Estimated by a model fitted to DFT

compound, space group, case, functional, remark, result
diamond (C), -, H-on-C substitution adjacent to the C monovacancy, estimated HSE06, -, binding energy when E_F lies at the conduction band's bottom -0.54 eV
diamond-cubic Ge, Fd-3m, substitutional Pt on the Ge sublattice paired with a Cr interstitial, ML-predicted HSE06, shallow levels aren't counted, (0/-1) level measured from the valence band maximum 0.73 eV
monoclinic ZrO2, -, Si at a site normally held by O and the Ta_Zr substitutional defect on neighbouring sites, estimated HSE06, shallow levels aren't counted, CBM-referenced depth of ε(+5/+3) 2.64 eV
β-Ga2O3, -, single Li atom replacing Ga directly beside one Cl atom in an interstitial position, ML-predicted HSE06, shallow levels aren't counted, -1/-2 ionization level above the VBM 3.86 eV
α-quartz GeO2, P3121, Si at a site normally held by Ge immediately neighbouring the Cl-on-O substitution, ML-HSE06, -, binding energy when E_F lies at the conduction band's bottom -0.19 eV
baddeleyite-type HfO2, -, complex of an empty O lattice site and Hf on the O sublattice at nearest-neighbour separation, ML-estimated HSE06, shallow levels aren't counted, +4/+3 charge-state transition energy above the VBM 3.13 eV
α-Al2O3, R-3c, Ca on Al's site next to Li on Al's site, ML-HSE06, -, neutral complex dissociation energy 1.48 eV
hexagonal GaN, -, Zr on Ga's site next to interstitial Na, ML-predicted HSE06, -, defect-pair binding energy for Zr_Ga(+1) + Na_i(+1) → Zr_Ga–Na_i(+2) -0.36 eV
Sc2O3, Ia-3, "Te_O-V_O pair [0], bixbyite", ML-predicted r2SCAN, -, diffusion barrier 3.35 eV
α-quartz SiO2, -, nearest-neighbour pair of the Br_O substitutional defect and an interstitial Cr atom, ML-estimated HSE06, shallow levels aren't counted, +2/+1 transition level relative to the CBM (downward) 4.8 eV
bulk 2H-WSe2, -, nearest-neighbour configuration of the Mn-on-W substitution and substitutional Cd on the W site, ML-estimated HSE06, -, charge-conserving binding energy for Cd_W(-1) + Mn_W(+1) → Cd_W–Mn_W(0) 0.66 eV
beta-Si3N4, -, nearest-neighbour pair of the Hf_Si substitutional defect and the As-on-N substitution, ML-predicted HSE06, shallow levels aren't counted, +3/+2 thermodynamic level (from VBM) 0.49 eV
"Hf0.5Zr0.5O2 in hafnia's polar orthorhombic form, with Hf and Zr in alternate (001) planes", -, In on Zr's site next to Sr on Hf's site, estimated HSE06, -, binding energy (positive if they attract) (In_Zr(-1) + Sr_Hf(0) → In_Zr–Sr_Hf(-1)) 0.4 eV
SiC, P63mc, "Nb migration by the interstitial mechanism, 4H, charge +1", ML-HSE06, -, kinetic barrier to long-range diffusion 3.02 eV
AlN, -, "Mn interstitial in charge state 0, wurtzite", surrogate r2SCAN, -, long-range migration barrier 1.2 eV
"SiGe, ordered as zinc blende (the real alloy is random)", -, first-neighbour pair formed by S substituting for Si and an empty Si lattice site, ML-estimated HSE06, -, E_B (neutral) 1.7 eV
wurtzite ZnO, P63mc, nearest-neighbor pair of a Ga atom occupying an O site and a Cu atom occupying a Zn site, ML-estimated HSE06, -, binding energy when E_F lies at the valence band's top 0.75 eV
zinc-blende InP, -, vacancy of P next to interstitial Co, estimated HSE06, -, complex binding energy with E_F at mid-gap 0.49 eV
"zircon, ZrSiO4", -, one Zr atom in place of a host O atom with an empty O lattice site as its nearest neighbour, ML-predicted HSE06, shallow levels aren't counted, depth of the +1/0 level below the CBM 2.33 eV
diamond cubic Si, Fd-3m, complex of substitutional Au on the Si sublattice and Ta on the Si site, ML-HSE06, shallow levels aren't counted, +1/0 thermodynamic level (from VBM) 0.25 eV
zinc-blende GaAs, F-43m, Si_Ga substitution next to a W_Ga substitution, ML-HSE06, shallow levels aren't counted, charge transition level (+1/0) below the conduction band minimum 0.33 eV
cuprite Cu2O, -, complex of the B_Cu substitutional defect and the Hf-on-Cu substitution at nearest-neighbour separation, ML-HSE06, -, binding energy in the neutral charge state 0.09 eV